These calculated values have been blurred a little, so none is exact

{"compound": "rhombohedral yttrium oxyfluoride", "system": "iron interstitial migration, q=+1, unpaired electrons: 3", "method": "approximate hybrid DFT (HSE06)", "ΔEm for migration in the (0 0 1) plane [eV]": 2.79}
{"compound": "ZnSe", "space_group": "F-43m", "system": "Na migration by the interstitial mechanism, zinc-blende, charge +1", "method": "approximate DFT (r2SCAN)", "3D migration barrier [eV]": 1.19}
{"compound": "rhombohedral lithium tantalate", "system": "molybdenum interstitial migration, q=+2, unpaired electrons: 2", "method": "approximate hybrid DFT (HSE06)", "3D migration barrier [eV]": 2.61}
{"compound": "BN", "space_group": "P63/mmc", "system": "S migration by the interstitial mechanism, hexagonal, charge 0", "method": "approximate hybrid DFT (HSE06)", "ΔEm for migration in the (0 0 1) plane [eV]": 0.27}
{"compound": "α-quartz silica", "system": "boron interstitial migration, q=+3", "method": "approximate hybrid DFT (HSE06)", "migration barrier height along [0 0 1] [eV]": 0.82}
{"compound": "Al2O3", "space_group": "C2/m", "system": "Pt migration by the interstitial mechanism, θ-phase, charge +2", "method": "approximate DFT (r2SCAN)", "migration barrier height along [0 1 0] [eV]": 1.08}
{"compound": "3C-silicon carbide", "system": "zirconium interstitial migration, q=+4", "method": "approximate DFT (r2SCAN)", "remark": "In r2SCAN a form with the displaced host atom further from the guest, or the host further rearranged, lies up to 0.5 eV below the lowest compact form", "3D migration barrier [eV]": 2.76}
{"compound": "MgO", "space_group": "Fm-3m", "system": "Pd migration by the interstitial mechanism, rock-salt, charge +2", "method": "approximate hybrid DFT (HSE06)", "3D migration barrier [eV]": 1.31}
{"compound": "CaF2", "space_group": "Fm-3m", "system": "Sb migration by the interstitial mechanism, fluorite-type, charge -1", "method": "approximate DFT (r2SCAN)", "remark": "The lowest form's or the saddle's largest moves, in the smaller cell and then in HSE06, add up to over 0.8 Å, so HSE06's value is less sure", "3D migration barrier [eV]": 0.15}
{"compound": "wurtzite beryllium oxide", "system": "hydrogen interstitial migration, q=-1", "method": "approximate hybrid DFT (HSE06)", "ΔEm for migration in the (0 0 1) plane [eV]": 1}
{"compound": "HfSiO4", "space_group": "I41/amd", "system": "S migration by the interstitial mechanism, zircon-type, charge +2", "method": "approximate hybrid DFT (HSE06)", "migration barrier height along [0 0 1] [eV]": 1.84}
{"compound": "hcp titanium", "system": "v_Ti-mediated Cu_Ti diffusion", "method": "approximate DFT (r2SCAN)", "ΔEm for migration in the (0 0 1) plane [eV]": 0.26}
{"compound": "rutile germania", "system": "iron interstitial migration, q=+2", "method": "approximate DFT (r2SCAN)", "remark": "At the highest saddle the closed shell isn't the lowest electronic state; If the spin changes on the way, to 4 unpaired electrons, the barrier in r2SCAN could be as low as 0.62 eV; If the spin changes on the way, to 2 unpaired electrons, the barrier in r2SCAN in the smaller cell could be as low as 1.18 eV", "migration barrier height along [0 0 1] [eV]": 3.01}
{"compound": "bixbyite indium(III) oxide", "system": "v_In-mediated Hf_In diffusion, q=-2", "method": "approximate hybrid DFT (HSE06)", "3D migration barrier [eV]": 3.06}
{"compound": "bulk 2H-tungsten diselenide", "system": "cobalt interstitial migration, q=0, unpaired electrons: 1", "method": "approximate DFT (r2SCAN)", "remark": "At the lowest form or the saddle a carrier is only weakly bound, and spreads over much of the supercell", "ΔEm for migration in the (0 0 1) plane [eV]": 0.97}
{"compound": "BAs", "space_group": "F-43m", "system": "Cl migration by the interstitial mechanism, zinc-blende, charge +1", "method": "approximate DFT (r2SCAN)", "3D migration barrier [eV]": 1.47}
{"compound": "anatase titanium dioxide", "system": "v_Ti-mediated Si_Ti diffusion, q=-4", "method": "approximate DFT (r2SCAN)", "migration barrier height along [1 0 0] [eV]": 2.66}
{"compound": "NiSi2", "space_group": "Fm-3m", "system": "Ta migration by the vacancy mechanism, fluorite-type, on Ni's site, paired with a vacancy of Ni", "method": "approximate DFT (r2SCAN)", "remark": "In r2SCAN the search met a form with two or more host atoms on other elements' sites, 1.7 eV under the path's top", "3D migration barrier [eV]": 2.8}
{"compound": "YF3", "space_group": "Pnma", "system": "Al migration by the interstitial mechanism, orthorhombic, charge +3", "method": "approximate DFT (r2SCAN)", "migration barrier height along [0 1 0] [eV]": 2.52}
{"compound": "zinc-blende ZnTe", "system": "aluminum interstitial migration, q=+1", "method": "approximate hybrid DFT (HSE06)", "3D migration barrier [eV]": 1.17}
{"compound": "wurtzite gallium nitride", "system": "titanium interstitial migration, q=+3, unpaired electrons: 1", "method": "approximate hybrid DFT (HSE06)", "ΔEm for migration in the (0 0 1) plane [eV]": 1.72}
{"compound": "Ir", "space_group": "Fm-3m", "system": "Mn migration by the vacancy mechanism, fcc, on Ir's site, paired with a vacancy of Ir", "method": "approximate DFT (r2SCAN)", "3D migration barrier [eV]": 2.79}
{"compound": "β-gallium(III) oxide", "system": "v_Ga-mediated Sc_Ga diffusion, q=-3", "method": "approximate DFT (r2SCAN)", "remark": "r2SCAN's barrier changed by -0.47 eV from the smaller supercell to the larger, so it may not be converged in the cell's size", "migration barrier height along [0 1 0] [eV]": 1.4}
{"compound": "wurtzite aluminum nitride", "system": "v_Al-mediated Ga_Al diffusion, q=-3", "method": "approximate DFT (r2SCAN)", "ΔEm for migration in the (0 0 1) plane [eV]": 2.04}
{"compound": "zinc-blende aluminum arsenide", "system": "phosphorus interstitial migration, q=+1", "method": "approximate hybrid DFT (HSE06)", "3D migration barrier [eV]": 0.55}
{"compound": "Y3Al5O12", "space_group": "Ia-3d", "system": "N migration by the vacancy mechanism, garnet, on O's site, paired with a vacancy of O, charge +1", "method": "approximate DFT (r2SCAN)", "3D migration barrier [eV]": 1.41}
{"compound": "rutile tin dioxide", "system": "vanadium interstitial migration, q=+4, unpaired electrons: 1", "method": "approximate DFT (r2SCAN)", "migration barrier height along [0 0 1] [eV]": 0.51}
{"compound": "bixbyite yttria", "system": "zirconium interstitial migration, q=+2", "method": "approximate DFT (r2SCAN)", "remark": "If the spin changes on the way, to 2 unpaired electrons, the barrier in r2SCAN could be as low as 2.01 eV; If the spin changes on the way, to 2 unpaired electrons, the barrier in HSE06 could be as low as 1.94 eV", "3D migration barrier [eV]": 1.91}